Estimates, from a fitted model

Columns: ML-estimated lattice thermal conductivity [W m⁻¹ K⁻¹]; ML-estimated thermal conductivity [W/(m K)]; ML-estimated Debye characteristic temperature [K]; ML-estimated bulk modulus K [gigapascals]; ML-estimated average volume per atom [Å³]
AuBiZn: 2.05 21.4 141 73 22.5
PrPdSb: 2.59 2.44 228 83 23.8
Fm-3m Li0.94K0.06Br: 1.74 1.32 248 25.0 21.9
HoSiAu: 5.8 4.77 302 110 19.51
Tm0.95Sn0.05Mo6Se8: 2.02 1.35 250 74 20.3
Mg3Ru: 3.72 20.3 367 71 18.26
La0.7Ca0.3Ag0.97Sb2: 1.38 11.5 239 62 26.4
CsAg5(PSe4)2: 0.217 0.221 154 32.2 25.9
AgIn0.44Al0.56Te2: 1.03 0.93 172 39.5 31.0
P-3m1 YbMg2S2: 5.1 2.72 343 61 20.8
Nb5B6: 110 89 771 271 10.82
NdAuP: 2.91 2.52 263 99 21.1
Sm3Hf4: 3.69 9.8 188 64 26.7
Zr0.9Ti0.1CoBi: 6.5 7.5 316 125 19.52
Bi9Cr3Ge3Te27Tl4: 0.499 0.56 150 35.5 31.2
ordered Al0.5Ga0.5TlTe2: 0.443 0.52 148 22.7 30.6
BaTb2Co2Sb2P2: 3.15 7.6 273 72 22.1
NdZnSn: 3.65 5.2 280 64 24.4
BaCo4Ge12: 2.69 11.0 349 100 17.06
MgTi(PdSb)2: 3.20 2.82 278 100 19.56
CuIn0.33Al0.67Te2: 3.99 2.65 215 49.1 27.8
Li2In2SnSe6: 2.11 1.75 198 27.6 26.5
CeCu4Mo: 4.32 16.9 263 119 15.40
Yb0.94Ni0.32Fe3.68Sb12.07: 1.20 1.35 279 89 22.2